Values estimated by a neural network for real and hypothetical materials (not simulated directly).

MnNiBi$_{2}$O$_{6}$ (C2/c, #15)
functional: ML-r2SCAN+U
bulk over shear modulus: 2.0

Hf$_{4}$C$_{2}$Sn (P4/mbm, #127)
functional: ML-r2SCAN
bulk over shear modulus: 1.7